| compound | space group | system | method | remark | result |
|---|---|---|---|---|---|
| Sr$_{8}$Ge$_{3}$Bi$_{3}$SbTe$_{6}$ | I222 | - | ML-HSE | - | estimated band gap 0.86 eV |
| PdGeO$_{4}$ | C2/m | Gd substitutional on Pd (GdPd) | ML-DD-RSH-CAM | further charges may be stable; 4f levels left out | E(0/-) - E$_{VBM}$ 1.87 eV |
| RhPd$_{2}$Al$_{3}$ | P-3m1 | - | ML-r²SCAN | - | estimated band gap 0.00 eV |
| Ca2PdAl2 | C2/m | - | ML-r²SCAN | - | bare plasma frequency ω$_{pl}$ 3.70 eV |